Learned estimates of DFT results for materials that may not exist

According to ML-r2SCAN, Hf$_{3}$SnO$_{8}$ (No. 215) has a strongest infrared line of 437 cm-1. At the ML-r2SCAN level, Ba$_{2}$TlHoO$_{5}$ (No. 36) shows a strongest infrared line of 228 cm-1. According to ML-r2SCAN, Ti$_{4}$Tl$_{4}$Bi$_{3}$BrO$_{18}$ (No. 15) has a strongest infrared line of 327 cm-1. According to ML-r2SCAN, Cd$_{3}$ZnO$_{4}$ (No. 216) has a strongest infrared line of 332 cm-1. At the ML-r2SCAN level, CsEuF$_{3}$ (No. 161) shows a strongest infrared line of 273 cm-1. At the ML-r2SCAN level, K$_{2}$Ti(NH$_{2}$)$_{6}$ (No. 167) shows a strongest infrared line of 588 cm-1. According to ML-r2SCAN, Ra$_{2}$LaAsO$_{6}$ (No. 225) has a strongest infrared line of 413 cm-1. According to ML-PBEsol+U, Au$_{3}$InF$_{8}$ (No. 1) has a strongest infrared line of 486 cm-1.